Learned estimates of DFT results:

ML-r2SCAN run on HfNb2AlO4(20-21) surface (P63/mmc) finished: work function Φ = 3.64 eV
ML-r2SCAN+rVV10 run on LaPb3(110) on a CaSO4(100) substrate (remark: this method failed a lab check) finished: work of separation = 0.42 J m⁻²
ML-r2SCAN with HSE06 band edges run on lithiowodginite (LiTa3O8), point defect Cl_O, under the most favorable growth conditions for the defect (remark: further charges may be stable) finished: defect formation energy at mid-gap = -0.08 eV
ML-r2SCAN+U run on LiMnPaO5 (C2/c) finished: me* = 2.52 mₑ
an ML model of the study of adsorption in HSE06 (starting from r2SCAN's structures) run on ScFe3B3Au(113) surface (P4/mmm) finished: ΔE_O* (HSE06) = -1.61 eV
ML-r2SCAN run on Al3Ag4Bi3Se10S (P3m1) finished: r2SCAN-calculated ε_inf = 8.9
ML-r2SCAN run on CoNi2Si6 (Cmcm) finished: ωp = 4.89 eV
ML-r2SCAN+rVV10 with HSE06 band edges run on 1L Sb2Te3 on a TiN(100) electrode (remark: this method failed a lab check) finished: Ec − EF at the interface = -0.45 eV
ML-r2SCAN run on Y4Ag3(114) surface (I4/mmm) finished: surface formation energy = 1.07 J m⁻²
ML-r2SCAN run on amorphous Si77Ta17Y6 oxynitride with 32% N (remark: a learned potential made the glass) finished: predicted Eg including tail states = 2.56 eV
ML-r2SCAN run on La3YHf6O18 (P-1) (remark: without LO-TO splitting) finished: ω_max(Γ) = 732 cm-1
ML-r2SCAN run on crystalline MoNbN2 on an a-ZrO2 substrate, with 4.5 interfacial O atoms per nm² (remark: a learned potential made the glass) finished: rigid work of separation = 4.26 J m⁻²
ML-r2SCAN with hybrid band edges run on a-La0.8Si0.2O1.6/Ge gate stack (remark: a learned potential made the glass; this method failed a lab check) finished: conduction band discontinuity (insulator relative to the semiconductor) = 3.11 eV
ML-r2SCAN+rVV10 run on melt-quenched amorphous nickel-nitrogen-hydrogen (48 at.% Ni, 20 at.% N and 32 at.% H, 2.247 g/cm3) (remark: a learned potential made the glass) finished: Young's modulus of elasticity = 130 GPa
ML-r2SCAN with hybrid band edges run on a-MgO/1L WS2 gate stack (remark: a learned potential made the glass; this method failed a lab check) finished: conduction band discontinuity (insulator relative to the semiconductor) = 2.62 eV
ML-r2SCAN run on Sc3Al9Ga4Co8Ru2 (P-3m1) finished: ωp = 2.69 eV
ML-r2SCAN+rVV10 with HSE06 band edges run on monolayer PdSe2 on NiAl(110) (remark: this method failed a lab check) finished: Ec − EF at the interface = 1.02 eV
ML-r2SCAN run on H2Si4C4O (R-3m) finished: E_f = -0.60 eV/atom
ML-r2SCAN run on BaCu3PtTe2(013) surface (P21/m) finished: work function Φ = 3.88 eV
ML-r2SCAN run on cadmium metasilicate (CdSiO3) (Pbca) finished: hole effective mass mp* = 5.3 mₑ
ML-r2SCAN+rVV10 with HSE06 band edges run on BPTeSe3 (P-1), point defect V_P, under the most favorable growth conditions for the defect (remark: further charges may be stable) finished: defect formation energy at mid-gap = 1.48 eV
ML-HSE06+SOC run on Zn0.25Mg0.75S0.4375Te0.5625/In0.4375Al0.0625Ga0.5As on InP(110) (remark: this method failed a lab check) finished: VBM of the first layer relative to the second layer = -0.80 eV
ML-TASK run on cubic strontium magnesium tungstate finished: predicted E_gap = 3.73 eV
ML-r2SCAN with HSE06 band edges run on Ca2LaNbO6 (Pc), point defect Ti_Nb (remark: further charges may be stable) finished: acceptor ionization energy (−1/0) = 1.15 eV